Task: estimate the ML-HSE06 hybrid DFT result for CdMnO6Sc2 [#148].
Answer: predicted Eg 3.94 eV

Task: estimate the ML-HSE06+D3 result for K3Li3Nb2Te8 [#8].
Answer: predicted Eg 1.48 eV

Task: estimate the ML-HSE06 hybrid DFT result for Cs2Pb2SeB [P3m1].
Answer: predicted Eg 0.19 eV

Q: What does ML-GW (G₀W₀@r2SCAN) give for OsSiTe [#14]?
A: The predicted Eg is 1.09 eV.

Q: What does ML-HSE06 hybrid DFT give for Ag2AlSbSe4 [I-4]?
A: The predicted Eg is 1.45 eV.

Q: What does ML-HSE06 hybrid DFT give for C3IO9Pb2Tl3 [#12]?
A: The predicted Eg is 3.82 eV.

Task: estimate the ML-HSE06 hybrid DFT result for Ba4ScO [I41/a].
Answer: predicted Eg 0.00 eV

Task: estimate the ML-HSE06 hybrid DFT result for MgO8P2Ti [#12].
Answer: predicted Eg 3.87 eV